Rough figures, taken from calculations and perturbed at random.

The approximate r²SCAN functional places the pairing energy ((Mg_{Si}–Sn_{Si})⁰ formed from Mg_{Si}⁰ + Sn_{Si}⁰, isolated defects minus complex) for Mg on Si's site next to Sn on Si's site in alpha-quartz SiO2 (P3221) (remark: the host may rearrange around Mg_Si–Sn_Si(0); the host may rearrange around Mg_Si(0)) at about 1.69 eV.
The value we adopt for the approximate r²SCAN metastable (−/2−) defect level above the top of the valence band of a pair made of a boron-for-silicon substitution and the fluorine interstitial (B_{Si}–F_{i}) in 4H-SiC (P63mc, No. 186) (remark: B_Si–F_i can rearrange into a lower defect) is 1.3 eV.
According to approximate r²SCAN, the (2−/3−) defect level above the top of the valence band for Ge on Al's site next to Mg on Al's site in alpha-Al2O3 (R-3c) (remark: some electrons of Ge_Al–Mg_Al(-3) may be the host's own) equals about 6.9 eV.
Based on approximate r²SCAN, the energy difference ΔE when replacing Ga in the fourth GaAs atomic layer, measured from the main interface site for Cd in place of Al or Ga at the interface of Al0.5Ga0.5As on GaAs(001) (1.56×10¹⁴ per cm²) is estimated at 0.04 eV.
The value we adopt for the approximate r²SCAN change in the band discontinuities (Si0.5Ge0.5 minus silicon) of Si0.5Ge0.5 on (110) Si with Pb substitution for either Ge or Si at the interface (sheet concentration of 0.6×10¹⁴ atoms/cm²) (remark: the alloy is an ordered stand-in) is 0.0 eV.
Q: What is the approximate r²SCAN lowest obtained energy ΔE_min at 5.68 Å defect spacing and charge 0, measured from the closest-pair configuration for a pair made of substitutional tin and substitutional tin (Sn_{Ge}–Sn_{Ge}) in Ge? A: about 0.0 eV.
Property: vacancy formation energy (VFE); system: V_{Ir}-mediated Mg_{Ir} diffusion in Ir; approximate r²SCAN value: 1.50 eV.
Our approximate r2SCAN+rVV10 with HSE06 band edges estimate of the barrier height for electrons going from Mo0.5W0.5Se2 to HfNI for monolayer HfNI stacked on monolayer MoxW1−xSe2 (x = 0.5) is -0.53 eV.
For the ΔEm for 3D migration for Pd migration by the interstitial mechanism in Ge (Fd-3m, diamond-cubic, charge 0), the approximate HSE06 value is about 0.1 eV.
Note on a pair made of a molybdenum-for-indium substitution and a zinc-for-indium substitution (Mo_{In}–Zn_{In}) in cubic In2O3: pairing energy ((Mo_{In}–Zn_{In})²⁺ formed from Mo_{In}³⁺ + Zn_{In}⁻, isolated defects minus complex) with approximate HSE06 is about 1.39 eV.
Our approximate HSE06 estimate of the ΔEm for 3D migration for V_{Sc}-mediated Mg_{Sc} diffusion in bixbyite Sc2O3 (Ia-3, No. 206, 4- charge state) (remark: The guest and the vacancy have formal charges of one sign, so they may repel, and be kept together only by the definition) is about 2.8 eV.
